Machine-learning estimates for known or invented materials (not first-principles results)

| compound | space group | theory | ε″ (interband, 1 eV) |
|---|---|---|---|
| Bi2Co2GdO4S2 | I4/mmm | ML-r²SCAN+rVV10 | 1.74 |